Within ML-r2SCAN+rVV10, HoK2S4Y (P2/m) is found to have a hole mass of 0.90 m_e.

Al5O3P3 (Pmm2) was studied in ML-DFT-r2SCAN, where its hole mass equals 0.78 m_e.

LiScSe3Sn (Pnma) was studied in ML-r2SCAN+rVV10, where its hole mass equals 0.72 m_e.

B6H14Cl6N2Se (R-3m) was studied in ML-r2SCAN+rVV10, where its hole mass equals 7.7 m_e.

Within ML-r2SCAN+rVV10, α-Na2NpO4 is found to have a hole mass of 28.9 m_e.

Within ML-DFT-r2SCAN, F6IrMg (P312) is found to have a hole mass of 17.8 m_e.

Within ML-r2SCAN+rVV10, KRbNaCrBr6 (Cmc21) is found to have a hole mass of 4.0 m_e.

Within ML-r2SCAN+rVV10, CoPbCl6 (R-3) is found to have a hole mass of 4.9 m_e.